Machine-learning estimates, not calculations

Task: estimate the surrogate r²SCAN+rVV10 result for tetragonal Ba₃SiO₅(001) deposited on ferroelectric orthorhombic HfO₂(100).
Answer: interfacial work of separation 1.5 J/m²